Estimates, from a fitted model

ML-estimated formation enthalpy [eV/atom]
Rb2Pt3O4, -0.9
PbI4, -0.32
TeF2 (Pnma, #62), -1.7
As2Se3O12, -1.0
Ca3P2, -1.3
Zr0.99Hf0.01Br3.1, -1.6
Tc7Ni2, -0.08
PtSn3, -0.39
As0.46P0.54, -0.03
Ce2Ga17, -0.31
NiSiO3, -2.4
Tl2Ni3, 0.03
Li3GaSbP, -0.61
ZnAl, -0.06
Cs3Te2I3O6F18, -1.9
BaW2S5, -1.2